Surrogate-model predictions

When ScVO4(101) (I41/amd) covered by La(0001) (P63/mmc) is calculated with ML-r²SCAN+rVV10 (remark: this method failed a lab check: work of separation), the ideal work of separation is 2.07 J m-2.

When P6/mmm BaAg5(11-21) on C2/c YNbO4(010) is calculated with ML-r²SCAN+rVV10 (remark: this method failed a lab check: work of separation), the ideal work of separation is 0.7 J m-2.

We ran ML-r²SCAN+rVV10 on KErTe2(10-11) (R-3m) covered by TiSi2(001) (Cmcm) (remark: this method failed a lab check: work of separation) and found that its ideal work of separation is 0.61 J m-2.

When YPO4(100) (I41/amd) covered by HfSiO4(100) (I41/amd) is calculated with ML-r²SCAN+rVV10, the ideal work of separation is 2.21 J m-2.

When P-4m2 HgCdTe2(001) [zincblende (100)] on P21/c TaON(11-1) is calculated with ML-r²SCAN+rVV10, the ideal work of separation is 0.42 J m-2.

We ran ML-r²SCAN+rVV10 on P63/mmc Zr2InN(0001) on Fd-3m ZnAl2O4(111) (remark: this method failed a lab check: work of separation) and found that its ideal work of separation is 3.14 J m-2.

When Ag3AsS3(11-20) (R3c) covered by Ni2In3(01-11) (P-3m1) is calculated with ML-r²SCAN+rVV10 (remark: this method failed a lab check: work of separation), the ideal work of separation is 1.26 J m-2.

We ran ML-r²SCAN+rVV10 on CsCuO(100) (Cmcm) covered by Th(100) (Fm-3m) (remark: this method failed a lab check: work of separation) and found that its ideal work of separation is 1.15 J m-2.

When Ag2BaSnS4(001) (I222) covered by PtS(101) (P42/mmc) is calculated with ML-r²SCAN+rVV10, the ideal work of separation is 0.89 J m-2.

When P63/mmc Cd(10-11) on P-62m Pd2Si(10-10) is calculated with ML-r²SCAN+rVV10, the ideal work of separation is 2.36 J m-2.

When F-43m ZnTe(110) on P-4m2 InGaSb2(100) [zincblende (110)] is calculated with ML-r²SCAN+rVV10, the ideal work of separation is 0.97 J m-2.

When K2Se(111) (Fm-3m) covered by HoTl(111) (Pm-3m) is calculated with ML-r²SCAN+rVV10 (remark: this method failed a lab check: work of separation), the ideal work of separation is 0.88 J m-2.

When Ba2ZnN2(110) (I4/mmm) covered by Cu(100) (Fm-3m) is calculated with ML-r²SCAN+rVV10 (remark: this method failed a lab check: work of separation), the ideal work of separation is 1.33 J m-2.

We ran ML-r²SCAN+rVV10 on CdAs2(100) (I4122) covered by Fe(110) (Im-3m) (remark: this method failed a lab check: work of separation) and found that its ideal work of separation is 2.08 J m-2.

When Rh2O3(100) (Pbcn) covered by NbP(001) (I41md) is calculated with ML-r²SCAN+rVV10 (remark: this method failed a lab check: work of separation), the ideal work of separation is 4.52 J m-2.

We ran ML-r²SCAN+rVV10 on HgPo(100) (Fm-3m) covered by Ir3Ge7(100) (Im-3m) and found that its ideal work of separation is 1.12 J m-2.